# Machine-learning estimates for real and hypothetical materials

ML-hybrid DFT (HSE06) predicts that GdSnPO6 (space group Pna21, No. 33) has an estimated band gap E_g of 5.05 eV.
ML-HSE06+D3 gives Al3AsSe6 (space group P-1) an estimated band gap E_g of 2.32 eV.
ML-hybrid DFT (HSE06) gives Ba3CaGe2Au12O14 (space group C2/c) an estimated band gap E_g of 2.27 eV.
ML-hybrid DFT (HSE06) gives C32H28Cl2AgN4 (space group P-1, No. 2) an estimated band gap E_g of 2.05 eV.